At the ML-HSE06 level, the (11-20) surface of CdB4As4S (space group R3m) (from the bulk band edges) shows an electron affinity of 3.29 eV.